Surrogate-model predictions

Task: estimate the ML-estimated DFT-HSE06 result for the La_{Hf}–Mg_{Zr} complex in HfZrO4 (hafnium zirconium oxide) (Pc) (chemically ordered alloy).
Answer: association energy (energy cost of separating the pair) for (La_{Hf}-Mg_{Zr})[0] formed from La_{Hf}[-1] + Mg_{Zr}[+1] 1.22 eV

Task: estimate the ML-predicted DFT-HSE06 result for O-site As neighboring the vanadium interstitial in alpha-Al2O3 (R-3c).
Answer: association energy (energy cost of separating the pair) for (As_{O}-vanadium_{i})[+3] formed from As_{O}[+1] + vanadium_{i}[+2] 0.79 eV